Pd4CrCo5 [P321] | ML-r²SCAN | hyperbolic bandwidth 0.000 eV
Ta4V2NiB5Ru10W [P-1] | ML-r²SCAN | mean atomic volume 12.4 A^3/atom
Co2Hg2Te5Pd2Se5 [P4/nmm] | ML-r2SCAN+rVV10 | min(E_non-FM) − EFM -7 meV per magnetic atom
Ba3CaMg8 [R3m] | ML-r²SCAN | interband part of Im ε(ω) at a photon energy of 1 eV 37.7